Please note that all values here are machine-learned estimates of the indicated method's results, not actual calculations or measurements. Some random noise has been added.

The value we adopt for the ML-HSE06 association energy for neutral defects (positive means attraction) of the Ta<sub>i</sub>–Na<sub>Zn</sub> pair in cubic ZnSe is 2.4 eV.
Q: What is the ML-r2SCAN interfacial dopant segregation energy for TiCu (relaxed from COD 1524654) on Si(001) with a single Mg atom replacing Si at the interface (remark: an idealized interface)? A: -3.1 eV.
Checked the ML-HSE06 incremental binding energy (separate cluster and interstitial minus the combined complex, all neutral) for the Mn interstitial bound to a monovacancy with four N substituted in its first shell in α-germanium and got about 1.1 eV.
ML-HSE06 Eb (neutral pair from neutral constituents, positive = bound) for Cu on Ge's site next to interstitial H in diamond-cubic Ge (Fd-3m): about 1.7 eV.
The film-substrate work of separation (including relaxation, with the impurity remaining on the surface where it is more stable) that ML-r2SCAN assigns to Rh(001) deposited over 0.33 ML of F on fluorite-structured ThO₂(111) (remark: not checked against measurements) is 1.3 J/m^2.
